Machine-learning estimates, not calculations

At the ML-predicted r2SCAN+rVV10 level, Cmcm YSi(010) on Pm-3m YB6(110) shows a W$_{sep}$ of 2.98 J/m². At the ML-predicted r2SCAN+rVV10 level, Pt$_2$Si(112) on NdGa$_2$(0001) shows a W$_{sep}$ of 3.26 J/m². According to ML-predicted r2SCAN+rVV10, MgSiN$_2$(010) on hexagonal GaN(11$\bar{2}$0) has a W$_{sep}$ of 4.08 J/m². At the ML-predicted r2SCAN+rVV10 level, Zn(0001) on Ti$_3$O(10$\bar{1}$1) shows a W$_{sep}$ of 3.08 J/m². At the ML-predicted r2SCAN+rVV10 level, Pt3Si(10-1) on top of LaCrO3(100) (remark: this method failed a lab check: work of separation) shows a W$_{sep}$ of 1.99 J/m². According to ML-predicted r2SCAN+rVV10, Ga(001) on ZrSe$_2$(0001) (remark: this method failed a lab check: work of separation) has a W$_{sep}$ of 0.51 J/m². According to ML-predicted r2SCAN+rVV10, BaZrO$_3$(100) on CaAgP(10$\bar{1}$0) has a W$_{sep}$ of 1.57 J/m². At the ML-predicted r2SCAN+rVV10 level, BiTi$_8$O$_7$(010) on Ti$_3$B$_4$(001) shows a W$_{sep}$ of 2.88 J/m². According to ML-predicted r2SCAN+rVV10, Ta$_3$S$_2$(010) on CaS(100) (remark: this method failed a lab check: work of separation) has a W$_{sep}$ of 0.33 J/m². According to ML-predicted r2SCAN+rVV10, Pm-3m LiTl(110) on Im-3m Li(100) has a W$_{sep}$ of 1.03 J/m². According to ML-predicted r2SCAN+rVV10, Pbam Bi2Al4O9(100) on P42/mnm CoF2(100) has a W$_{sep}$ of 0.4 J/m². At the ML-predicted r2SCAN+rVV10 level, the interface between Ca(001) and rock salt-type NaF(110) (remark: this method failed a lab check: a work of adhesion's change between two substrates) shows a W$_{sep}$ of 0.71 J/m². At the ML-predicted r2SCAN+rVV10 level, the interface between Sc(0001) and wurtzite-type BeO(11$\bar{2}$0) (remark: this method failed a lab check: a work of adhesion's change between two substrates) shows a W$_{sep}$ of 1.27 J/m². At the ML-predicted r2SCAN+rVV10 level, MgF$_2$(100) on LaOF(001) shows a W$_{sep}$ of 1.34 J/m². At the ML-predicted r2SCAN+rVV10 level, the interface between Cu(001) and Si$_3$N$_4$(10$\bar{1}$0) (α-silicon nitride type) (remark: this method failed its lab check) shows a W$_{sep}$ of 2.25 J/m². At the ML-predicted r2SCAN+rVV10 level, TbZn(100) on rock-salt NbN(100) shows a W$_{sep}$ of 2.61 J/m². According to ML-predicted r2SCAN+rVV10, Hf$_3$Al$_3$C$_5$(0001) on TiO$_2$(110) [P4$_2$/mnm] (remark: this method failed a lab check: work of separation) has a W$_{sep}$ of 2.35 J/m². According to ML-predicted r2SCAN+rVV10, PtCoO$_2$(01$\bar{1}$2) on Sn(110) has a W$_{sep}$ of 1.68 J/m². According to ML-predicted r2SCAN+rVV10, YGe(001) on ZnCr$_2$O$_4$(100) (remark: this method failed a lab check: work of separation) has a W$_{sep}$ of 2.47 J/m². At the ML-predicted r2SCAN+rVV10 level, Pb(001) on ZrSiO4(100) (zircon structure) (remark: this method failed a lab check: a work of adhesion's change between two substrates) shows a W$_{sep}$ of 0.45 J/m². At the ML-predicted r2SCAN+rVV10 level, LaCd(110) on LiBr(100) (remark: this method failed a lab check: work of separation) shows a W$_{sep}$ of 0.53 J/m². At the ML-predicted r2SCAN+rVV10 level, Pb$_3$O$_4$(110) on Bi$_2$Se$_3$(0001) shows a W$_{sep}$ of 0.27 J/m². At the ML-predicted r2SCAN+rVV10 level, cubic CdSe(111)A on MgTiO$_3$(0001) shows a W$_{sep}$ of 0.59 J/m². At the ML-predicted r2SCAN+rVV10 level, the interface between Re(0001) and C40-type TaSi$_2$(11$\bar{2}$1) (remark: this method has passed no lab check, and failed one on pairs that react) shows a W$_{sep}$ of 4.8 J/m².